All results below come from a machine-learned surrogate that estimates what the named method would give; none is a calculation or measurement. Some random noise has been added.

In the case of the nearest-neighbour pair of interstitial Pd and the S_i defect in silicon (remark: all defects neutral), the pair binding energy from ML-estimated HSE06 is 1.0 eV.
In this work, the dopant segregation energy for substitutional Ga in the interfacial region of ZrW2/Si(001) (remark: an idealized interface) at the ML-estimated r2SCAN level is about -1.46 eV.
Density functional theory with ML-estimated r2SCAN puts the relaxed interfacial work of separation for the Sn(100)/rock salt-type HfN(001) interface after the addition of B at 11.6 atoms per nm² (remark: not checked against measurements) at 0.97 J/m².
The ML-estimated r2SCAN functional places the interface segregation energy (lowest-energy interface site minus semiconductor bulk site) for Ge on the Si sublattice at the Si(111) face beneath a layer of ErAu (remark: an idealized interface) at about -0.28 eV.
For the separation energy per unit area (after relaxation, impurity kept on the side that minimizes the energy) for the Pb(111)/NaCl(110) (rock salt structure) interface with 1.0e15 atoms/cm² of P (remark: not checked against measurements), the ML-estimated r2SCAN value is 0.2 J/m2.
The ML-estimated r2SCAN data give the segregation energy (minimum dopant energy over interface sites minus its energy within the semiconductor) for an interstitial Nb atom at the interface between Ta2Co (relaxed from COD 1524529) and Si(001) (remark: an idealized interface) as -2.1 eV.
We consider the RhGe/Ge(001) interface with a single Zr interstitial (remark: an idealized interface), for which the ML-estimated r2SCAN interfacial segregation energy is about -3.4 eV.
Next is Be on the Si sublattice placed at the Sb-on-Si(111) interface (remark: an idealized interface), where ML-estimated r2SCAN puts the segregation energy (best interface site versus semiconductor bulk, negative values favour pile-up) at -0.73 eV.
Checked the ML-estimated HSE06 defect-pair binding energy (all species neutral, positive for attraction) for a pair of adjacent defects in SiGe, ordered as zinc blende (the real alloy is random) comprising Bi at a site normally held by Si and interstitial Li and got -0.14 eV.
We report the ML-estimated HSE06 complex binding energy (sum of the two neutral formation energies minus that of the neutral pair) for the O_Ge substitutional defect with a single Ta atom replacing Ge as its nearest neighbour in Ge (Fd-3m) as 2.8 eV.
For a system consisting of a substitutional Ba atom directly beside S occupying one Si site in silicon (remark: all defects neutral), the ML-estimated HSE06 binding energy is 3.1 eV.
